# A fitted model's guesses for possibly hypothetical materials (not first-principles results)

When Cu$_{2}$CdSiSeS$_{3}$ (Cm, no. 8) is calculated with ML-r2SCAN, the highest polar longitudinal frequency is 519 cm-1.
When SnSi$_{3}$S$_{4}$ (Pm, no. 6) is calculated with ML-r²SCAN+rVV10 and r²SCAN, the highest polar longitudinal frequency is 498 cm-1.
We ran ML-r²SCAN and r²SCAN+rVV10 on Na$_{3}$AgSn$_{16}$Cl$_{4}$O$_{16}$ (P4/n, no. 85) and found that its highest polar longitudinal frequency is 622 cm-1.
When KCuPaSe$_{3}$ (Cmcm, no. 63) is calculated with ML-r2SCAN, the highest polar longitudinal frequency is 218 cm-1.
When Cs$_{2}$Sn(OH)$_{6}$ (P-3, no. 147) is calculated with ML-r²SCAN+rVV10 and r²SCAN, the highest polar longitudinal frequency is 3768 cm-1.
We ran ML-r²SCAN+rVV10 and PBEsol on KLu$_{2}$CuSe$_{4}$ (Cmcm, no. 63) and found that its highest polar longitudinal frequency is 225 cm-1.
When Ni$_{6}$WO$_{9}$ (P2, no. 3) is calculated with ML-r²SCAN+U and HSE06, the highest polar longitudinal frequency is 784 cm-1.
When Ag$_{3}$La$_{2}$Si$_{3}$P$_{6}$ (I-43m, no. 217) is calculated with ML-r2SCAN, the highest polar longitudinal frequency is 484 cm-1.
When Ac$_{3}$AlTe$_{6}$ (Cmc2$_{1}$, no. 36) is calculated with ML-r²SCAN and r²SCAN+rVV10, the highest polar longitudinal frequency is 302 cm-1.
When LiBiS$_{2}$ (R-3m, no. 166) is calculated with ML-r2SCAN, the highest polar longitudinal frequency is 307 cm-1.
We ran ML-r²SCAN+U and HSE06 on Ba$_{2}$SrW$_{3}$Cl$_{18}$ (R-3, no. 148) and found that its highest polar longitudinal frequency is 342 cm-1.
We ran ML-r²SCAN and r²SCAN+rVV10 on BeCdS$_{2}$ (I-4m2, no. 119) and found that its highest polar longitudinal frequency is 581 cm-1.